Estimates from a network trained on simulations for known or invented materials.

crystal; symmetry; case; method; result
rhombohedral Ag1 Cu1 La4 Ni2; R-3m; -; ML-DFT (r2SCAN); shear elastic modulus 15.4 GPa
tetragonal Ag1 Pd3 Sr2; P-42c; (211) surface plane; ML-DFT-PBEsol; vacuum work function 3.15 eV